Approximate values from a learned model for known or invented materials:

ML-r²SCAN+rVV10 predicts that Hg3AsSe4At (Cmcm) (at 300 K) has a four phonon percent of heat carrying phonons scattering of 25.2. ML-r2SCAN gives Pt₂TbGe₂ (P4₃32, cubic) a Debye temperature of 174 K. ML-r²SCAN+rVV10 predicts that CoGe14H20S2N21 (P-1) has a Poisson ratio of 0.262. ML-r2SCAN predicts that YAc3S6 (P21/m) has an estimated least direct gap slope with log volume of 2.72 eV.